According to ML-DFT-r2SCAN, NiGa deposited on AlSb(001) has a specific interfacial energy of 0.76 J/m2.